# ML estimates for known or invented materials (not simulated directly)

compound, space group, case, functional, remark, result
HgS3Zn2, "P2_1/c, #14", "Nd on the Hg site, at the chemical potential limit most favorable to the defect", ML-r2SCAN with HSE06 band edges, further charges may be stable, defect formation energy E^f for a mid-gap Fermi level 1.0 eV
KRaAsS4, P21/m, "K vacancy, in the growth that favours it most", ML-r2SCAN with HSE06 band edges, further charges may be stable, defect formation energy E^f for a mid-gap Fermi level 0.3 eV
S3Th, "Cmcm, #63", "S vacancy defect, at the chemical potential limit most favorable to the defect", ML-r2SCAN+rVV10 with HSE06 band edges, further charges may be stable, defect formation energy E^f for a mid-gap Fermi level 0.4 eV
BaO9Si4, "P321, #150", "P on the Si site, at the chemical potential limit most favorable to the defect", ML-r2SCAN with HSE06 band edges, further charges may be stable, defect formation energy E^f for a mid-gap Fermi level 0.5 eV
Ag2GeSe2S, Cmc21, interstitial Co, "an ML model of the study of a defect (r2SCAN+rVV10, against HSE06's band edges)", further charges may be stable, ΔEf of the defect at midgap under optimal growth conditions for its formation 1.5 eV
AlCa3P3, "P2_1/c, #14", Co on the Al site, "an ML model of the study of a defect (r2SCAN, against HSE06's band edges)", further charges may be stable, ΔEf of the defect at midgap under optimal growth conditions for its formation 0.9 eV
CuLa3Se7Si, "P6_3, #173", "F on the Se site, at the chemical potential limit most favorable to the defect", ML-r2SCAN+rVV10 with HSE06 band edges, further charges may be stable, defect formation energy E^f for a mid-gap Fermi level 1.3 eV
BaGa2O8Si2, "P2_1/c, #14", "O self-interstitial, at the chemical potential limit most favorable to the defect", ML-r2SCAN with HSE06 band edges, further charges may be stable, defect formation energy E^f for a mid-gap Fermi level 2.8 eV
ordered TlTe0.5Se1.5, "P2_1/m, #11", "F on the Se site, at the chemical potential limit most favorable to the defect", ML-r2SCAN+rVV10 with HSE06 band edges, further charges may be stable, defect formation energy E^f for a mid-gap Fermi level 0.8 eV
CdP2 (cadmium diphosphide), "P4_32_12, #96", H in an interstitial position, "an ML model of the study of a defect (r2SCAN, against HSE06's band edges)", further charges may be stable, ΔEf of the defect at midgap under optimal growth conditions for its formation 1.6 eV
ordered Hg0.5Mg0.5Se, "Pmn2_1, #31", "Hg vacancy defect, at the chemical potential limit most favorable to the defect", ML-r2SCAN+rVV10 with HSE06 band edges, further charges may be stable, defect formation energy E^f for a mid-gap Fermi level 1.6 eV
Mg2Te3Zn, "Cc, #9", "Zn vacancy defect, at the chemical potential limit most favorable to the defect", ML-r2SCAN+rVV10 with HSE06 band edges, further charges may be stable, defect formation energy E^f for a mid-gap Fermi level 1.0 eV
CsS2Tb, "R-3m, #166", "S self-interstitial, at the chemical potential limit most favorable to the defect", ML-r2SCAN+rVV10 with HSE06 band edges, further charges may be stable, defect formation energy E^f for a mid-gap Fermi level 1.5 eV
AlLa3MgS7, "P6_3, #173", "Mg-on-Al antisite defect, at the chemical potential limit most favorable to the defect", ML-r2SCAN with HSE06 band edges, further charges may be stable, defect formation energy E^f for a mid-gap Fermi level 0.0 eV
ordered In0.25Al0.75Sb, "P-43m, #215", "In vacancy defect, at the chemical potential limit most favorable to the defect", ML-r2SCAN+rVV10 with HSE06 band edges, further charges may be stable, defect formation energy E^f for a mid-gap Fermi level 2.4 eV
Bi2In4S9, "P-3c1, #165", "Ni on the Bi site, at the chemical potential limit most favorable to the defect", ML-r2SCAN with HSE06 band edges, further charges may be stable, defect formation energy E^f for a mid-gap Fermi level 0.8 eV